Estimated by a model fitted to DFT

Compound	System	Theory	Remark	Result
4H-CSi	(V_C + F_i) complex	ML-HSE06 hybrid DFT	-	complex binding energy for neutral defects (energy released on pairing) 4.31 eV
alpha-Al2O3	(Li_Al + Mn_Al) complex	ML-HSE06 hybrid DFT	shallow levels aren't counted	acceptor ionization energy (0/1-) 1.69 eV